{"compound": "interface between Zr2Pd and ZnO(0001)", "method": "ML-DFT (r2SCAN)", "specific interface energy γi [J/m²]": -4.8}
{"compound": "interface between Sc3In and AlGaAs2(001)", "method": "ML-DFT (r2SCAN)", "specific interface energy γi [J/m²]": -1.2}